Surrogate-model predictions

[ML-r2SCAN+rVV10] NbGa3(112) grown on RbErS2(10-14) (remark: this method failed a lab check: work of separation): work of separation = 0.82 J/m²
[ML-r2SCAN+rVV10] Ta2C(01-11) grown on Co2FeAl(110): work of separation = 3.97 J/m²